Calculated results with some random noise added

We ran approximate HSE06 on an empty Se lattice site adjacent to a vacancy on the Zn sublattice in zinc-blende ZnSe and found that its transition level below conduction band (+1/0) is 1.89 eV.